Estimated by a model fitted to DFT

1. C2/m Ni3Sn4(100) on P63/mmc V2AlC(0001): estimated r2SCAN+rVV10 interfacial work of separation 3.78 J m⁻²
2. IrO₂(101)/LaOF(101) interface: estimated r2SCAN+rVV10 (remark: this method failed a lab check: work of separation) interfacial work of separation 1.47 J m⁻²
3. YSb(100)/Bi₂OS₂(001) interface: estimated r2SCAN+rVV10 (remark: this method failed a lab check: work of separation) interfacial work of separation 0.65 J m⁻²
4. Na(100)/La₂O₂Te(103) interface: estimated r2SCAN+rVV10 (remark: this method failed a lab check: work of separation) interfacial work of separation 0.47 J m⁻²
5. ZnAs(100)/SrWO₄(101) interface: estimated r2SCAN+rVV10 interfacial work of separation 0.44 J m⁻²
6. La(001) coating on N-terminated ε-Fe2N-type Ta₂N(0001): estimated r2SCAN+rVV10 (remark: this method has passed no lab check, and failed one on pairs that react) interfacial work of separation 3.03 J m⁻²
7. Hf₂Ge(101)/WSe₂(0001) interface: estimated r2SCAN+rVV10 (remark: this method failed a lab check: work of separation) interfacial work of separation 0.66 J m⁻²
8. W₂B(001)/CoSi₂(110) interface: estimated r2SCAN+rVV10 interfacial work of separation 5.09 J m⁻²